Estimates for ideal, clean interfaces

Within surrogate r2SCAN+rVV10, a zinc-blende BeTe (110)/CaFe2O4-type SrIn2O4 (100) stack is found to have a work of separation per unit area of 1.2 J m-2.

Fd-3m Ge(110) on P63/mmc LaSeF(10-10) was studied in surrogate r2SCAN+rVV10, where its work of separation per unit area equals 0.5 J m-2.

Within surrogate r2SCAN+rVV10, I41/amd Sn(100) on P2/c ScNbO4(010) (remark: this method failed a lab check: work of separation) is found to have a work of separation per unit area of 0.4 J m-2.

Within surrogate r2SCAN+rVV10, R-3m PtCoO2(0001) on Fmmm Rb2P3(111) (remark: this method failed a lab check: work of separation) is found to have a work of separation per unit area of 2.8 J m-2.